Estimated by a model fitted to DFT

ML-predicted r²SCAN+rVV10 run on CuGaS₂(110) on top of cubic HfO₂(111) finished: ideal work of separation = 0.7 J m⁻²
ML-predicted r²SCAN+rVV10 run on BaF₂(111) on top of K₃As(0001) finished: ideal work of separation = 0.3 J m⁻²
ML-predicted r²SCAN+rVV10 run on Co₂MnGa(110) on top of Ag(111) finished: ideal work of separation = 2.63 J m⁻²
ML-predicted r²SCAN+rVV10 run on α-W(100) on top of ScGe(111) finished: ideal work of separation = 3.77 J m⁻²
ML-predicted r²SCAN+rVV10 run on Pm-3m TlCl(110) on F-43m GaP(110) finished: ideal work of separation = 0.68 J m⁻²
ML-predicted r²SCAN+rVV10 run on Ga(010) in contact with C(0001) (graphite type) (remark: this method failed its lab check) finished: ideal work of separation = 0.28 J m⁻²
ML-predicted r²SCAN+rVV10 run on Ta₅B₆(111) on top of Ti₃InN(100) finished: ideal work of separation = 3.74 J m⁻²
ML-predicted r²SCAN+rVV10 run on Zr₂InN(0001) on top of Fe₂B(101) finished: ideal work of separation = 4.4 J m⁻²
ML-predicted r²SCAN+rVV10 run on TaNi₂(110) on top of Ta₅B₆(010) finished: ideal work of separation = 6.12 J m⁻²
ML-predicted r²SCAN+rVV10 run on Pm-3m YbPd(111) on R-3c Fe2O3(01-12) (remark: this method failed a lab check: work of separation) finished: ideal work of separation = 2.1 J m⁻²
ML-predicted r²SCAN+rVV10 run on TiB₂(101̄1) on top of Zr₃AlN(001) finished: ideal work of separation = 3.25 J m⁻²
ML-predicted r²SCAN+rVV10 run on InS(010) on top of YPtSb(110) finished: ideal work of separation = 1.38 J m⁻²